Surrogate-model predictions for known or invented materials (not first-principles results)

With ML-DFT-r2SCAN, we obtain for a (131) slab of Lu3LaS6 [C2/m] an ionization potential of 5.8 eV. With ML-r²SCAN+rVV10, we obtain for a (20-25) slab of LaOF [R-3m] an ionization potential of 5.8 eV. With ML-DFT-r2SCAN, we obtain for a (100) slab of TaCu3Te4 [P-43m] an ionization potential of 4.5 eV. With ML-r²SCAN+rVV10, we obtain for a (211) slab of TiSrO3 [Pm-3m] an ionization potential of 6.4 eV. With ML-DFT-r2SCAN, we obtain for a (131) slab of Sc2TlNa3S6 [C2/m] an ionization potential of 5.6 eV. Calculations on a (131) slab of WScO4 [C2/m] with ML-DFT-r2SCAN yield an ionization potential of 4.8 eV. With ML-r²SCAN+rVV10, we obtain for a (121) slab of LaCs3I6 [P42/m] an ionization potential of 5.8 eV. Calculations on a (103) slab of NiLa2O4 [I4/mmm] with ML-DFT-r2SCAN yield an ionization potential of 4.9 eV.